A fitted model's guesses for known or invented materials.

[ML-DFT-r2SCAN] Ag2MgSnTe4 [I-4], (100) surface: ΔE_N* (r2SCAN) = 1.38 eV